monoclinic LuO4Ta (P2/c, no. 13), C at the Ta position (CTa) | ML-r2SCAN with HSE06 band edges (remark: further charges may be stable) | transition level above valence band (+1/0) 1.54 eV
β-Al1.5In0.5O3/β-Al0.75In0.25GaO3 on β-AlIn0.25Ga0.75O3(−201) | an ML model of a dielectric-dependent hybrid+SOC (remark: this method failed a lab check) | hole barrier from the first layer into the second -0.09 eV
hexagonal MgPt3Sn2 (P6/mmm, no. 191) | ML-r2SCAN | bulk modulus 132 GPa
hexagonal Ti (P63/mmc, no. 194), dilute Zr solute | ML-r2SCAN | heat of solution from its element 0.32 eV
monoclinic N6VY5(131) slab (C2/m, no. 12) | ML-r2SCAN | work function 2.16 eV
KRb2SbF6 (R3) | ML-r2SCAN | hole mass 15.1 m_e
tetragonal AlCu2Mo5(114) slab (I4/mmm, no. 139) | ML-RPBE | adsorption energy of Cl by RPBE -1.69 eV
monoclinic BaCu2S5Se2Ti (Cc, no. 9), Al at the Ba position (AlBa) | ML-HSE06 (remark: further charges may be stable) | transition level above valence band (+1/0) 0.96 eV